Surrogate-model predictions

crystal, method, remark, result
TaC(100) covered by Nb3Al2C(100), ML-predicted r²SCAN+rVV10, -, work per unit area to separate the interface into two free surfaces 3.18 J/m²
Pd(111) covered by TiSi2(010) (Fddd), ML-predicted r²SCAN+rVV10, -, work per unit area to separate the interface into two free surfaces 4.48 J/m²
Na(110) on top of ruthenium diboride-type OsB2(210), ML-predicted r²SCAN+rVV10, "this method has passed no lab check, and failed one on pairs that react", reversible work per unit area to separate the interface into two free surfaces 1.77 J/m²
TaN(10-10) (P-6m2) covered by LiPb(10-11), ML-predicted r²SCAN+rVV10, -, work per unit area to separate the interface into two free surfaces 1.51 J/m²
I-43d Y2C3(100) on P63/mmc Mg(0001), ML-predicted r²SCAN+rVV10, -, work per unit area to separate the interface into two free surfaces 1.31 J/m²
Im-3m Ta(110) on R-3 SbI3(01-12), ML-predicted r²SCAN+rVV10, this method failed a lab check: work of separation, work per unit area to separate the interface into two free surfaces 2.4 J/m²
Pt(001) on TaC(001) (rock salt structure), ML-predicted r²SCAN+rVV10, "this method has passed no lab check, and failed one on pairs that react", reversible work per unit area to separate the interface into two free surfaces 3.64 J/m²
BaO2(001) covered by ScB12(100), ML-predicted r²SCAN+rVV10, this method failed a lab check: work of separation, work per unit area to separate the interface into two free surfaces 4.34 J/m²
P6222 NbGe2(10-10) on C2/m Pt3Si(10-1), ML-predicted r²SCAN+rVV10, -, work per unit area to separate the interface into two free surfaces 3.28 J/m²
ScSe(100) covered by CuS2(100), ML-predicted r²SCAN+rVV10, -, work per unit area to separate the interface into two free surfaces 1.98 J/m²
LiBr(100) covered by ZrRh3(100), ML-predicted r²SCAN+rVV10, this method failed a lab check: work of separation, work per unit area to separate the interface into two free surfaces 0.94 J/m²
CaF2(111) covered by Co2FeAl(100), ML-predicted r²SCAN+rVV10, this method failed a lab check: work of separation, work per unit area to separate the interface into two free surfaces 0.72 J/m²
Fm-3m Ni(110) on P-3m1 CaO2H2(0001), ML-predicted r²SCAN+rVV10, this method failed a lab check: work of separation, work per unit area to separate the interface into two free surfaces 0.71 J/m²
V(110) on top of Ga-terminated 211 MAX-type Ti2GaC(0001), ML-predicted r²SCAN+rVV10, "this method has passed no lab check, and failed one on pairs that react", reversible work per unit area to separate the interface into two free surfaces 4.05 J/m²
ScBO3(10-14) covered by GeSe(100), ML-predicted r²SCAN+rVV10, -, work per unit area to separate the interface into two free surfaces 0.39 J/m²
RbSmS2(0001) covered by LaOF(101), ML-predicted r²SCAN+rVV10, -, work per unit area to separate the interface into two free surfaces 0.25 J/m²
Al3Sc(111) on TaB(111) (CrB structure), ML-predicted r²SCAN+rVV10, "this method has passed no lab check, and failed one on pairs that react", reversible work per unit area to separate the interface into two free surfaces 3.29 J/m²
BaAgP(10-12) covered by MnBi(10-10), ML-predicted r²SCAN+rVV10, this method failed a lab check: work of separation, work per unit area to separate the interface into two free surfaces 1.08 J/m²
rhombohedral LaAlO3(10-14) covered by K2S(110), ML-predicted r²SCAN+rVV10, -, work per unit area to separate the interface into two free surfaces 0.74 J/m²
P21/c BaO2H2(001) on Immm LiC(101), ML-predicted r²SCAN+rVV10, -, work per unit area to separate the interface into two free surfaces 0.66 J/m²
In(101) on top of TiAl-terminated antiperovskite-type Ti3AlN(001), ML-predicted r²SCAN+rVV10, "this method has passed no lab check, and failed one on pairs that react", reversible work per unit area to separate the interface into two free surfaces 1.98 J/m²
Ga2AsP(100) [zincblende (110)] covered by SnO2(100), ML-predicted r²SCAN+rVV10, -, work per unit area to separate the interface into two free surfaces 1.11 J/m²
Ru(0001) on BeO(10−10) (wurtzite structure), ML-predicted r²SCAN+rVV10, this method failed a lab check: a work of adhesion's change between two substrates, reversible work per unit area to separate the interface into two free surfaces 0.9 J/m²
Tl(0001) on top of rock salt-type NbN(110), ML-predicted r²SCAN+rVV10, "this method has passed no lab check, and failed one on pairs that react", reversible work per unit area to separate the interface into two free surfaces 1.68 J/m²